Estimates, from a fitted model

Columns: ML-estimated zero-frequency dielectric constant; ML-estimated Debye characteristic temperature [kelvins]; ML-estimated thermal conductivity [W m⁻¹ K⁻¹]; ML-estimated formation energy [eV/atom]
Pnma NdTaPtS₆ is 19.4 242 3.63 -1.20
Y5Co5MoO18 is 17.3 520 3.25 -2.62
Rb3As5O9 is 7.1 200 1.61 -1.62
BaCaNb2S7 is 28.4 275 0.67 -1.55
Al₂FeCoO₆ is 13.3 698 7.3 -2.48
BaBiO₂(AsO₃) is 15.4 269 1.53 -2.02
Bi0.56Y0.44VO4 is 25.8 359 2.20 -2.48
SnGeO₃ is 10.3 323 10.2 -1.74
AgTa₀.₄₁Nb₀.₅₉O₃ is 394 368 1.82 -2.14
Rb₃O is 6.3 99.2 12.3 -0.85
Ba₂CaGe₂O₇ is 10.3 362 1.94 -2.78
PbTi0.73Hf0.27O3 is 187 296 1.58 -2.57
Cs₈AsPb₂Br₁₂Cl₅ is 8.4 109 0.238 -1.59
LiBrO₂ is 6.0 242 2.07 -0.84
Ca₂Ga₂P₈O₂₅ is 6.1 487 2.41 -2.63
Cd₃Te₄Hg₂S is 14.6 148 0.60 -0.38